Values estimated by a neural network for materials that may not exist

Sr2U2SnAsF16 (P-1), at 300 K | ML-r2SCAN+U | κ_lat without phonon-isotope scattering: 0.92 W/m·K